Properties predicted by machine learning.

With ML-r²SCAN+rVV10 with HSE06 band edges, we obtain for AgInS2(101) contacted by NiS(11-20) (remark: this method failed a lab check) a Schottky barrier height for electrons of 0.53 eV.
With ML-r²SCAN+rVV10 with HSE06 band edges, we obtain for Pb3O4(100) contacted by AlB2-type YSi2(10-10) (remark: this method failed a lab check) a Schottky barrier height for electrons of 0.08 eV.
Calculations on I4/mmm In(110) on Fm-3m KBr(110) with ML-r²SCAN+rVV10 with HSE06 band edges (remark: this method failed a lab check) yield a Schottky barrier height for electrons of 2.30 eV.
With ML-r²SCAN+rVV10 with HSE06 band edges, we obtain for PbS(100) contacted by Cr2AlC(0001) (remark: this method failed a lab check) a Schottky barrier height for electrons of 0.11 eV.
Calculations on MgB4(101) contacted by NiSb2(010), lattice match 2 with ML-r²SCAN+rVV10 with HSE06 band edges (remark: this method failed a lab check) yield a Schottky barrier height for electrons of 0.93 eV.
With ML-r²SCAN+rVV10 with HSE06 band edges, we obtain for Sn2S3(001) contacted by Pt(100) (remark: this method failed a lab check) a Schottky barrier height for electrons of 0.63 eV.
Calculations on SrGa4O7(110) contacted by Pt2Ge(10-10) with ML-r²SCAN+rVV10 with HSE06 band edges (remark: this method failed a lab check) yield a Schottky barrier height for electrons of 1.36 eV.
Calculations on CaF2(111) contacted by TiAl3(001), lattice match 3 with ML-r²SCAN+rVV10 with HSE06 band edges (remark: this method failed a lab check) yield a Schottky barrier height for electrons of 2.47 eV.
With ML-r²SCAN+rVV10 with HSE06 band edges, we obtain for Ba2NF(0001) contacted by Mo3Te4(11-20) (remark: this method failed a lab check) a Schottky barrier height for electrons of 1.45 eV.
With ML-r²SCAN+rVV10 with HSE06 band edges, we obtain for AgCd2GaS4(100) contacted by TaC(100) (remark: this method failed a lab check) a Schottky barrier height for electrons of 0.51 eV.
Calculations on Li2PdO2(001) contacted by TiGe2(111) with ML-r²SCAN+rVV10 with HSE06 band edges (remark: this method failed a lab check) yield a Schottky barrier height for electrons of 1.37 eV.
Calculations on P63/mmc Ta3AlC2(0001) on R-3c Al2O3(0001) with ML-r²SCAN+rVV10 with HSE06 band edges (remark: this method failed a lab check) yield a Schottky barrier height for electrons of 3.83 eV.
Calculations on CdP2(100) contacted by Nb2AlC(0001) with ML-r²SCAN+rVV10 with HSE06 band edges (remark: this method failed a lab check) yield a Schottky barrier height for electrons of 0.93 eV.
With ML-r²SCAN+rVV10 with HSE06 band edges, we obtain for BaAu2O4(110) contacted by V2AlC(0001) (remark: this method failed a lab check) a Schottky barrier height for electrons of 1.27 eV.
With ML-r²SCAN+rVV10 with HSE06 band edges, we obtain for TiS3(001) contacted by TiAlN2(001) [rock salt (100)] (remark: this method failed a lab check) a Schottky barrier height for electrons of 0.26 eV.
Calculations on P63/mmc Hf3Al3C5(0001) on P-6m2 GaSe(0001) with ML-r²SCAN+rVV10 with HSE06 band edges (remark: this method failed a lab check) yield a Schottky barrier height for electrons of 0.71 eV.
Calculations on rhombohedral LaAlO3(01-12) contacted by SrPd5(10-10) with ML-r²SCAN+rVV10 with HSE06 band edges (remark: this method failed a lab check) yield a Schottky barrier height for electrons of 2.79 eV.
Calculations on GeAsSe(001) contacted by Nb3B4(001) with ML-r²SCAN+rVV10 with HSE06 band edges (remark: this method failed a lab check) yield a Schottky barrier height for electrons of 1.26 eV.
With ML-r²SCAN+rVV10 with HSE06 band edges, we obtain for Pnnm CrB4(101) on I41/amd BaCu2O2(001) (remark: this method failed a lab check) a Schottky barrier height for electrons of 1.16 eV.
Calculations on BiAlO3(11-20) contacted by Ag(110) with ML-r²SCAN+rVV10 with HSE06 band edges (remark: this method failed a lab check) yield a Schottky barrier height for electrons of 0.87 eV.
With ML-r²SCAN+rVV10 with HSE06 band edges, we obtain for cubic GeTe(110) contacted by WSi2(001) (remark: this method failed a lab check) a Schottky barrier height for electrons of 0.36 eV.
Calculations on SrBi2Ta2O9(100) contacted by TaNi3(001) with ML-r²SCAN+rVV10 with HSE06 band edges (remark: this method failed a lab check) yield a Schottky barrier height for electrons of 0.85 eV.
With ML-r²SCAN+rVV10 with HSE06 band edges, we obtain for Bi2GeO5(100) contacted by TaAs(001) (remark: this method failed a lab check) a Schottky barrier height for electrons of 1.10 eV.
With ML-r²SCAN+rVV10 with HSE06 band edges, we obtain for Pm-3m AuZn(110) on Fmmm Rb2P3(111) (remark: this method failed a lab check) a Schottky barrier height for electrons of 0.96 eV.
Calculations on ScNbO4(010) contacted by VIr3(111), lattice match 2 with ML-r²SCAN+rVV10 with HSE06 band edges (remark: this method failed a lab check) yield a Schottky barrier height for electrons of 1.25 eV.
With ML-r²SCAN+rVV10 with HSE06 band edges, we obtain for TlBr(110) contacted by NiSb(0001) (remark: this method failed a lab check) a Schottky barrier height for electrons of 0.08 eV.
Calculations on BiTaO4(010) contacted by Ti2AlC(0001) with ML-r²SCAN+rVV10 with HSE06 band edges (remark: this method failed a lab check) yield a Schottky barrier height for electrons of 0.95 eV.
With ML-r²SCAN+rVV10 with HSE06 band edges, we obtain for Cu2MgSiS4(110) contacted by Ti2O3(0001) (remark: this method failed a lab check) a Schottky barrier height for electrons of 1.16 eV.
With ML-r²SCAN+rVV10 with HSE06 band edges, we obtain for tetragonal GeO2(110) contacted by NbRh3(111) (remark: this method failed a lab check) a Schottky barrier height for electrons of 0.62 eV.
Calculations on CaCN2(01-12) contacted by Cu(100) with ML-r²SCAN+rVV10 with HSE06 band edges (remark: this method failed a lab check) yield a Schottky barrier height for electrons of 2.42 eV.
With ML-r²SCAN+rVV10 with HSE06 band edges, we obtain for CaO(100) contacted by PtGe2(101) (remark: this method failed a lab check) a Schottky barrier height for electrons of 2.41 eV.
With ML-r²SCAN+rVV10 with HSE06 band edges, we obtain for I4/mmm WSi2(001) on R-3m Bi2Se3(0001) (remark: this method failed a lab check) a Schottky barrier height for electrons of -0.80 eV.